Calculated results with some random noise added

* monoclinic HfO2 (space group P21/c), Ca on Hf's site next to interstitial Li: approximate HSE06 (remark: the host may rearrange around Ca_Hf(0)) pairing energy for neutral pair from neutral constituents (isolated defects minus complex) 4.19 eV